Surrogate-model predictions for possibly hypothetical materials (not first-principles results):

[ML-r2SCAN+rVV10] HfNI in bilayer form (remark: this method failed a lab check): separation energy per unit area = 0.277 J m-2